Rough figures, taken from calculations and perturbed at random

Calculations on a nearest-neighbor pair of a V_O vacancy and substitutional Al on the Hf sublattice in monoclinic HfO2 with approximate HSE06 yield a ε(+2/+1) referenced to the valence band edge of 0.04 eV.